CaH12Hg10N10O4S2 (P21/c)
functional: ML-HSE06
estimated band gap: 2.3 eV

C15H15Hf (P63/m)
functional: ML-HSE06
estimated band gap: 2.0 eV

Cs2IF7 (C2/c)
functional: ML-HSE06
estimated band gap: 5.1 eV

LaMo4O12 (Im-3m)
functional: ML-HSE06
estimated band gap: 0.0 eV

Fe2Ge2Ni3PtRh8 (P4/mmm)
functional: ML-HSE06
estimated band gap: 0.0 eV

BaCl8Rb6 (Fm-3m)
functional: ML-HSE06
estimated band gap: 6.4 eV

LiInSeS (I212121)
functional: ML-HSE06
estimated band gap: 2.9 eV

Ge8H10C2O5 (P21/c)
functional: ML-HSE06
estimated band gap: 4.0 eV

C10H14O3Se (P-1)
functional: ML-HSE06
estimated band gap: 4.7 eV

H13LiN10O9 (P-1)
functional: ML-HSE06
estimated band gap: 3.6 eV

C16H24CaN6O10S4 (P-1)
functional: ML-HSE06
estimated band gap: 3.8 eV

CuNbO2 (P2/m)
functional: ML-HSE06
estimated band gap: 0.0 eV

MoNa4O5 (P21/c)
functional: ML-HSE06
estimated band gap: 4.2 eV

As6Nb3O24W (R3)
functional: ML-HSE06
estimated band gap: 1.0 eV

Ba2CdSe3 (Pnma)
functional: ML-HSE06
estimated band gap: 2.6 eV

CrSn2O4(AsO4)2 (Pbcn)
functional: ML-HSE06
estimated band gap: 3.8 eV